Estimates, from a fitted model

Columns: ML-estimated maximum zone-centre phonon frequency [meV]; ML-estimated formation enthalpy [eV/atom]; ML-estimated volume per atom V₀ [Å³]; ML-estimated Debye temperature [kelvin]
Mn3.47Ge0.53 | 37.5 -0.11 12.84 413
Ba2GeO4 | 94.9 -2.83 17.03 315
BaHf(GeO3)3 | 115 -2.60 15.14 393
SrZrF6 | 75.4 -4.09 16.00 298
BrV2O | 60.8 -1.57 15.71 291
CsPF6 | 105 -3.00 16.95 175
Tl3PS3 | 58.1 -0.39 26.1 121
CuH4Ba2(IO2)2 | 352 -1.68 18.08 200
Mg2As0.7P1.3O7 | 151 -2.65 11.07 628
SiBi | 52.5 0.04 27.8 169
HgYb2Te4 | 20.2 -1.09 32.6 137
GdFe3(LaO3)4 | 83.2 -3.06 12.87 429
BaWO3 | 68.6 -2.59 13.35 410
In2PtAu | 22.1 -0.44 20.2 186
Yb2TiTe4 (C2/m, monoclinic) | 25.3 -1.28 29.2 179
TiSr2Br2ClO7F | 127 -2.04 17.08 269